Estimates for ideal, clean interfaces

[surrogate r2SCAN+rVV10] P-3m1 Ti2O(10-10) on P4/mmm FeNi(001): work of separation = 5.08 J/m²
[surrogate r2SCAN+rVV10] BaNb4O6(100)/Ba2ZnN2(001) junction (remark: this method failed a lab check: work of separation): work of separation = 2.75 J/m²
[surrogate r2SCAN+rVV10] Cr3Si(100)/tetragonal BaTiO3(100) junction (remark: this method failed a lab check: work of separation): work of separation = 2.26 J/m²
[surrogate r2SCAN+rVV10] P63mc InN(11-20) on Fm-3m Li2Se(110): work of separation = 0.85 J/m²
[surrogate r2SCAN+rVV10] Cd(0001)/Si-ended V3Si(111) stack (remark: this method has passed no lab check, and failed one on pairs that react): work of separation = 1.79 J/m²
[surrogate r2SCAN+rVV10] Bi(0001)/NbN(110) stack (remark: this method has passed no lab check, and failed one on pairs that react): work of separation = 1.3 J/m²
[surrogate r2SCAN+rVV10] LaPt2(111)/MoC(10-10) junction: work of separation = 3.49 J/m²
[surrogate r2SCAN+rVV10] β-W(111)/Mo(111) junction: work of separation = 5.71 J/m²
[surrogate r2SCAN+rVV10] Pm-3m LaMg(100) on Cmcm La3TaO7(110) (remark: this method failed a lab check: work of separation): work of separation = 1.42 J/m²
[surrogate r2SCAN+rVV10] MgCu2(100)/CoPt(100) junction: work of separation = 3.49 J/m²
[surrogate r2SCAN+rVV10] P6/mmm AlB2(0001) on F-43m AlAs(111)B (remark: this method failed a lab check: work of separation): work of separation = 1.41 J/m²
[surrogate r2SCAN+rVV10] HfSi2(010)/CaTiO3(001) junction (remark: this method failed a lab check: work of separation): work of separation = 1.69 J/m²
[surrogate r2SCAN+rVV10] Sn(101)/MnPd(001) junction: work of separation = 2.71 J/m²
[surrogate r2SCAN+rVV10] MoB(001)/Y4C5(010) junction: work of separation = 3.1 J/m²
[surrogate r2SCAN+rVV10] Ti6Ge5(110)/DyH2(110) junction: work of separation = 1.86 J/m²
[surrogate r2SCAN+rVV10] HgIn(01-12)/Mo(110) junction: work of separation = 2.66 J/m²
[surrogate r2SCAN+rVV10] Ti2InN(0001)/Ti3O(10-11) junction: work of separation = 3.86 J/m²
[surrogate r2SCAN+rVV10] Ge(111)/Sr3P2O8(01-12) junction: work of separation = 0.68 J/m²
[surrogate r2SCAN+rVV10] P-3m1 MgCl2(0001) on Immm Li2PdO2(001): work of separation = 0.17 J/m²
[surrogate r2SCAN+rVV10] ZrRh3(110)/Cu(100) junction: work of separation = 3.5 J/m²
[surrogate r2SCAN+rVV10] Fm-3m Co2MnSi(111) on C2/c ZnSiO3(100) (remark: this method failed a lab check: work of separation): work of separation = 1.84 J/m²
[surrogate r2SCAN+rVV10] C2/c LiTa3O8(110) on I-43d Bi4Si3O12(110): work of separation = 0.66 J/m²
[surrogate r2SCAN+rVV10] NiSi2(111)/Ti2O(0001) junction: work of separation = 4.03 J/m²
[surrogate r2SCAN+rVV10] InTe(100)/MgTiO3(0001) junction (remark: this method failed a lab check: work of separation): work of separation = 0.58 J/m²